Surrogate-model predictions

| Crystal | Method | Remark | Result |
|---|---|---|---|
| cubic LiBr (100)/tetragonal HgCdTe2 (100) [zincblende (110)] interface | ML-predicted r²SCAN+rVV10 | - | ideal work of separation (W_sep) 0.19 J/m² |
| P63/mmc K3Sb(10-10) on P63/mmc GaS(0001) | ML-predicted r²SCAN+rVV10 | - | ideal work of separation (W_sep) 0.29 J/m² |
| ZrC (001)–Ir (001) interface | ML-predicted r²SCAN+rVV10 | this method has passed no lab check, and failed one on pairs that react | separation work 3.85 J/m² |
| orthorhombic InI (010)/cubic CaO (100) interface | ML-predicted r²SCAN+rVV10 | - | ideal work of separation (W_sep) 0.43 J/m² |
| cubic HgPo (110)/tetragonal BaTiO3 (210) interface | ML-predicted r²SCAN+rVV10 | this method failed a lab check: work of separation | ideal work of separation (W_sep) 0.8 J/m² |
| orthorhombic GdScO3 (100)/orthorhombic LaCrO3 (100) interface | ML-predicted r²SCAN+rVV10 | - | ideal work of separation (W_sep) 3.36 J/m² |
| hexagonal TiSe (10-10)/tetragonal TiAlN2 (110) [rock salt (100)] interface | ML-predicted r²SCAN+rVV10 | - | ideal work of separation (W_sep) 0.67 J/m² |
| hexagonal MoN (10-10)/cubic CaSe (100) interface | ML-predicted r²SCAN+rVV10 | this method failed a lab check: work of separation | ideal work of separation (W_sep) 0.83 J/m² |
| cubic TiTc (111)/trigonal Ho2O2Se (0001) interface | ML-predicted r²SCAN+rVV10 | this method failed a lab check: work of separation | ideal work of separation (W_sep) 2 J/m² |
| orthorhombic V3B4 (001)/cubic NbO (100) interface | ML-predicted r²SCAN+rVV10 | - | ideal work of separation (W_sep) 6.77 J/m² |
| hexagonal Ti2GaN (0001)/orthorhombic TlF3 (101) interface | ML-predicted r²SCAN+rVV10 | this method failed a lab check: work of separation | ideal work of separation (W_sep) 8.9 J/m² |
| Pm-3m MgAg(110) on P6/mmm ThIr5(0001) | ML-predicted r²SCAN+rVV10 | - | ideal work of separation (W_sep) 3.84 J/m² |
| triclinic Mg2V2O7 (001)/tetragonal MgF2 (100) interface | ML-predicted r²SCAN+rVV10 | - | ideal work of separation (W_sep) 0.82 J/m² |
| P4/mbm Hf3Ge2(111) on Cmcm LaRh(010) | ML-predicted r²SCAN+rVV10 | - | ideal work of separation (W_sep) 2.37 J/m² |
| rhombohedral NiS (02-21)/cubic BaSnO3 (110) interface | ML-predicted r²SCAN+rVV10 | this method failed a lab check: work of separation | ideal work of separation (W_sep) 1.22 J/m² |
| Fd-3m Pd13Te3(111) on Fm-3m ScB12(111) | ML-predicted r²SCAN+rVV10 | - | ideal work of separation (W_sep) 3.5 J/m² |
| W (110) (Pm-3n)/trigonal Pr2O2S (0001) interface | ML-predicted r²SCAN+rVV10 | this method failed a lab check: work of separation | ideal work of separation (W_sep) 1.96 J/m² |
| hexagonal Zr2InN (0001)/cubic TmIn3 (111) interface | ML-predicted r²SCAN+rVV10 | - | ideal work of separation (W_sep) 3.13 J/m² |
| P4/mmm FePd(001) on I-42d CuBS2(110) | ML-predicted r²SCAN+rVV10 | this method failed a lab check: work of separation | ideal work of separation (W_sep) 2.25 J/m² |
| orthorhombic Ru2Si (010)/orthorhombic AlGaN2 (100) [wurtzite (11-20)] interface | ML-predicted r²SCAN+rVV10 | this method failed a lab check: work of separation | ideal work of separation (W_sep) 2.57 J/m² |
| hexagonal Cd (0001)/tetragonal TiH2 (101) interface | ML-predicted r²SCAN+rVV10 | - | ideal work of separation (W_sep) 1.2 J/m² |
| cubic ScAs (100)/rhombohedral KErS2 (10-14) interface | ML-predicted r²SCAN+rVV10 | this method failed a lab check: work of separation | ideal work of separation (W_sep) 0.52 J/m² |
| cubic TiIr3 (110)/orthorhombic La2TiO5 (100) interface | ML-predicted r²SCAN+rVV10 | this method failed a lab check: work of separation | ideal work of separation (W_sep) 2.44 J/m² |
| R-3m Sr3V2O8(0001) on P63/mmc GaSe(0001) | ML-predicted r²SCAN+rVV10 | - | ideal work of separation (W_sep) 0.29 J/m² |
| orthorhombic Ti9Se2 (010)/cubic Al (111) interface | ML-predicted r²SCAN+rVV10 | - | ideal work of separation (W_sep) 2.07 J/m² |
| P42/mnm MnF2(110) on P-3m1 MgAl2C2(10-11) | ML-predicted r²SCAN+rVV10 | - | ideal work of separation (W_sep) 0.97 J/m² |
| cubic Pt (111)/cubic Rb2PbCl6 (110) interface | ML-predicted r²SCAN+rVV10 | this method failed a lab check: work of separation | ideal work of separation (W_sep) 0.87 J/m² |
| cubic TmAu (100)/cubic VTc (100) interface | ML-predicted r²SCAN+rVV10 | - | ideal work of separation (W_sep) 3.7 J/m² |
| Pmmn Cu3Al(001) on Fm-3m Cu(110) | ML-predicted r²SCAN+rVV10 | - | ideal work of separation (W_sep) 3.23 J/m² |
| ZrSi2 (001)–TiAl (101) interface | ML-predicted r²SCAN+rVV10 | this method has passed no lab check, and failed one on pairs that react | separation work 3.13 J/m² |
| hexagonal Ru (0001)/orthorhombic V3B4 (001) interface | ML-predicted r²SCAN+rVV10 | - | ideal work of separation (W_sep) 5.27 J/m² |
| hexagonal Re (0001)/orthorhombic V6Si5 (010) interface | ML-predicted r²SCAN+rVV10 | - | ideal work of separation (W_sep) 4.78 J/m² |